Learned estimates of DFT results for known or invented materials (not first-principles results).

Task: estimate the ML-r2SCAN+rVV10 result for 1L-InSe on a cadmium(10-10) electrode.
Answer: Wad (unrelaxed) 0.34 J/m²

Q: What does ML-r2SCAN+rVV10 give for BaAuGaSe3 (Fdd2) (temperature: 300)?
A: The average lattice thermal conductivity κL at 300 K without isotope scattering (Boltzmann transport equation, r2SCAN) is 0.52 W m⁻¹ K⁻¹.

Q: What does ML-r2SCAN with HSE06's shift give for a-Mg0.61Ta0.39O1.59 (remark: a learned potential made the glass; this method failed a lab check)?
A: The predicted Tauc gap is 5.02 eV.

Q: What does ML-r2SCAN+rVV10 give for amorphous H32N38Y30 at 2.188 g/cm³ (remark: a learned potential made the glass)?
A: The formation energy per atom is -1.36 eV/atom.